Estimated by a model fitted to DFT

Within ML-predicted r2SCAN+rVV10, CrGeTe₃(0001) covered by Os(0001) (remark: this method failed a lab check: work of separation) is found to have a separation work of 1.09 J/m^2.
K₂Te(111) covered by ZnSnF₆(011̄2) was studied in ML-predicted r2SCAN+rVV10, where its separation work equals 0.36 J/m^2.
hexagonal Co(0001) covered by Ta₄AlC₃(0001) was studied in ML-predicted r2SCAN+rVV10, where its separation work equals 4.96 J/m^2.
AlP(100) covered by Pd(110) was studied in ML-predicted r2SCAN+rVV10 (remark: this method failed a lab check: work of separation), where its separation work equals 3.57 J/m^2.